Estimates, from a fitted model

Columns: ML-estimated energy gap [eV]; ML-estimated enthalpy of formation from the elements [eV per atom]
SbSF7 5.1 -1.93
Se0.7K0.3 1.6 -0.67
Na0.98Rb0.02TbTe2 2.1 -1.50
R-3m NaBiSeTe 0.44 -0.62
NaSc(SO3)2 5.7 -2.19
Cs2Zn3Se4 3.2 -1.12
K1.8Na0.2Zn3Se4 (#13) 2.8 -1.07
CsAl0.6Cr0.4S2 2.3 -1.42